Estimates from a network trained on simulations for possibly hypothetical materials.

Crystal  Space group  Theory  Limiting efficiency of a 0.5-micrometre-thick solar cell based on the direct absorption spectrum [%]
Y2MgTe4  I-42d, tetragonal  ML-r2SCAN+rVV10 shifted to the HSE06 gap  19.2
Nd2Sc5(PO4)6  P-1, triclinic  ML-r2SCAN+U shifted to the HSE06 gap  15.4